ML-r²SCAN gives Bi1 In1 S3 (Pnma, No. 62) an estimated energy gap of 1.86 eV.
an ML model of a learned potential predicts that a-Si$_{0.88}$Sc$_{0.12}$O$_{x}$N$_{y}$ (N/(N+O) = 0.05) has a density (d) of 2.37 g/cc.
ML-r²SCAN gives magnesium selenide (P-1, No. 2) an ε$_{elec}$ from r2SCAN of 4.32.
ML-r2SCAN+rVV10 gives Ba4 Co1 O3 (Pmm2, No. 25) a compression modulus of 49.9 GPa.
ML-r2SCAN+rVV10 with HSE06 band edges predicts that Cu(111) (Fm-3m) on CuCl(110) (F-43m) (remark: this method failed a lab check) has an electron barrier height of 1.33 eV.
ML-r²SCAN gives amorphous Sn84Ti9In7 oxide (remark: a learned potential made the glass) a dielectric constant κ (static) of 15.4.
ML-r²SCAN gives the PtGa$_{2}$/ZnO(0001) interface an interface energy of 0.99 J/m2.
ML-r²SCAN predicts that SrSc6O4(PO4)4 (Pmna) has a static dielectric constant ε$_{0}$ of 11.8.
ML-r²SCAN gives a crystalline Ag electrode on a-SiO$_{2}$ (remark: a learned potential made the glass; this method failed a lab check) an effective workfunction Φ$_{eff}$ of 4.13 eV.
ML-HSE06 predicts that Al2 As2 Cd2 P4 S5 (R3m, No. 160) has an electronic part of the relative permittivity (ε$_{el}$) of 6.71.
ML-r2SCAN with HSE06 band edges gives P on C's site in Sc4C3 (I-43d) (in the growth that favours it most) (remark: further charges may be stable) an energy of defect formation with the Fermi level at the gap centre of 1.56 eV.
ML-r²SCAN gives AcPrO3 (R-3) (remark: 4f levels left out) an estimated energy gap of 4.09 eV.
ML-r2SCAN+rVV10 with HSE06 band edges predicts that 1L-BiOI in contact with VN(100) (remark: this method failed a lab check) has an electron barrier height of -0.51 eV.
ML-r2SCAN+rVV10 with HSE06 band edges gives P-4m2 HgCdTe2(112) [zincblende (110)] on P4mm SrSnO3(100) a VBO (HgCdTe$_{2}$ relative to SrSnO$_{3}$) of 2.41 eV.
ML-r²SCAN gives Co5 Ga4 Mn1 (P4/mmm, No. 123) an ω$_{p}$ of 3.63 eV.
an ML model of a dielectric-dependent hybrid with spin–orbit coupling predicts that KNb$_{x}$Sb$_{1-x}$O$_{3}$ (x = 0.75)/YLuO$_{3}$ on SrTiO$_{3}$(001) (remark: this method failed a lab check) has a CBO (YLuO$_{3}$ relative to KNb$_{0.75}$Sb$_{0.25}$O$_{3}$) of 3.86 eV.
an ML model of a dielectric-dependent hybrid with spin–orbit coupling predicts that BiGaO$_{3}$/AgTaO$_{3}$ on SrHfO$_{3}$(001) (remark: this method failed a lab check) has a VBO (BiGaO$_{3}$ relative to AgTaO$_{3}$) of 0.22 eV.
an ML model of the study of adsorption in HSE06 (starting from r2SCAN's structures) gives the (001) surface of LaHf2Bi2 (P4/nmm) a ΔE$_{ads}$(H$_{2}$O) at the HSE06 level of -0.66 eV.
ML-r2SCAN+rVV10 with HSE06 band edges gives 1L-ZrSe$_{3}$ in contact with PdBi$_{2}$ (remark: this method failed a lab check) an electron barrier height of 0.41 eV.
ML-r2SCAN+rVV10 predicts that As2 Br2 O8 Te1 Zr1 (P2, No. 3) has an electron band mass of 2.17 m₀.
ML-r2SCAN+rVV10 gives the (110) facet of Br4 Pd1 Tl2 (P4/mmm, No. 123) (from the bulk band edges) an IP of 5.08 eV.
ML-r²SCAN gives a neutral vacant Fe site in Sr-122 (I4/mmm, No. 139) (μ_Fe at the Fe-rich limit) a defect formation energy of 0.59 eV.
an ML model of a dielectric-dependent hybrid with spin–orbit coupling predicts that β-AlIn$_{x}$Ga$_{1-x}$O$_{3}$ (x = 0.25)/β-Al$_{1.25}$In$_{0.5}$Ga$_{0.25}$O$_{3}$ on β-Al$_{0.25}$Ga$_{1.75}$O$_{3}$(010) (remark: this method failed a lab check) has a VBO (β-AlIn$_{0.25}$Ga$_{0.75}$O$_{3}$ relative to β-Al$_{1.25}$In$_{0.5}$Ga$_{0.25}$O$_{3}$) of 0.06 eV.
ML-r2SCAN+rVV10 gives NaTlO$_{2}$(10-11) (R-3m)/Sn(111) (Fd-3m), fit 2 (remark: this method failed a lab check) a W$_{sep}$ of 1.55 J/m2.